ML estimates for materials that may not exist (not calculations):

GeV4Se4O4 (space group F-43m) / ML-DFT-r2SCAN / rms electron group velocity at EF: 1.3 ×10⁵ m/s